Machine-learning estimates, not calculations

Compound & Functional & Separation work [J/m^2] \\
\hline
Fm$\bar{3}$m Mg$_2$Sn(110)/Pnma GdScO$_3$(001) & ML-r2SCAN+rVV10 & 1.28 \\
P4$_1$2$_1$2 Ti$_5$Si$_4$(001)/Pm$\bar{3}$m HoRh(110) & ML-r2SCAN+rVV10 & 3.02 \\